ML estimates for known or invented materials (not first-principles results)

Task: estimate the ML-r2SCAN meta-GGA result for Y3Al on amorphous ZrO2 (remark: a learned potential made the glass; this method failed a lab check).
Answer: effective workfunction Φ_eff 3.57 eV

Task: estimate the ML-r2SCAN meta-GGA result for crystalline PdRh/a-Al2O3 (remark: a learned potential made the glass; this method failed a lab check).
Answer: effective workfunction Φ_eff 5.20 eV